{"formula": "β-In0.25Ga1.75O3/β-AlIn0.5Ga0.5O3, pseudomorphic on β-Al0.75In0.5Ga0.75O3(001)", "xc": "an ML model of a dielectric-dependent hybrid with spin–orbit coupling", "remark": "this method failed a lab check", "band offset VBM(first layer) − VBM(second layer) [eV]": 0.1}
{"formula": "β-Al0.25Ga1.75O3/β-Al0.75In0.5Ga0.75O3, pseudomorphic on β-Al1.5In0.5O3(001)", "xc": "an ML model of a dielectric-dependent hybrid with spin–orbit coupling", "remark": "this method failed a lab check", "band offset VBM(first layer) − VBM(second layer) [eV]": -0.1}
{"formula": "β-Ga2O3/β-AlIn0.25Ga0.75O3, pseudomorphic on β-Al0.5Ga1.5O3(001)", "xc": "an ML model of a dielectric-dependent hybrid with spin–orbit coupling", "remark": "this method failed a lab check", "band offset VBM(first layer) − VBM(second layer) [eV]": 0.1}
{"formula": "Ba0.5Pb0.5TiO3/Sr0.5Ca0.5Sn0.25Ti0.75O3, pseudomorphic on Ba0.5Pb0.5TiO3(001)", "xc": "an ML model of a dielectric-dependent hybrid with spin–orbit coupling", "remark": "this method failed a lab check", "band offset VBM(first layer) − VBM(second layer) [eV]": 1.0}
{"formula": "KTaO3/LaAlO3 on GdScO3(001)", "xc": "an ML model of a dielectric-dependent hybrid with spin–orbit coupling", "remark": "this method failed a lab check", "band offset VBM(first layer) − VBM(second layer) [eV]": -0.2}
{"formula": "LaGa0.5Sc0.5O3/NaSbO3, pseudomorphic on AgNbO3(001)", "xc": "an ML model of a dielectric-dependent hybrid with spin–orbit coupling", "remark": "this method failed a lab check", "band offset VBM(first layer) − VBM(second layer) [eV]": 0.7}
{"formula": "β-In0.25Ga1.75O3/β-In0.5Ga1.5O3, pseudomorphic on β-Ga2O3(001)", "xc": "an ML model of a dielectric-dependent hybrid with spin–orbit coupling", "remark": "this method failed a lab check", "band offset VBM(first layer) − VBM(second layer) [eV]": -0.1}
{"formula": "BaZr0.5Ti0.5O3/LaScO3, pseudomorphic on LaScO3(001)", "xc": "an ML model of a dielectric-dependent hybrid with spin–orbit coupling", "remark": "this method failed a lab check", "band offset VBM(first layer) − VBM(second layer) [eV]": 0.0}
{"formula": "KNbO3/Ba0.5Pb0.5TiO3, pseudomorphic on PbSnO3(001)", "xc": "an ML model of a dielectric-dependent hybrid with spin–orbit coupling", "remark": "this method failed a lab check", "band offset VBM(first layer) − VBM(second layer) [eV]": -0.4}
{"formula": "Sr0.5Pb0.5ZrO3/BaHf0.75Sn0.25O3, pseudomorphic on KTaO3(001)", "xc": "an ML model of a dielectric-dependent hybrid with spin–orbit coupling", "remark": "this method failed a lab check", "band offset VBM(first layer) − VBM(second layer) [eV]": 1.4}
{"formula": "PbZrO3/Ca0.5Pb0.5SnO3 on La0.5Bi0.5In0.5Y0.5O3(001)", "xc": "an ML model of a dielectric-dependent hybrid with spin–orbit coupling", "remark": "this method failed a lab check", "band offset VBM(first layer) − VBM(second layer) [eV]": 0.2}
{"formula": "β-Al0.25In0.25Ga1.5O3/β-Lu1.25Sc0.25Ga0.5O3, pseudomorphic on β-Al0.75In0.5Ga0.75O3(010)", "xc": "an ML model of a dielectric-dependent hybrid with spin–orbit coupling", "remark": "this method failed a lab check", "band offset VBM(first layer) − VBM(second layer) [eV]": -0.4}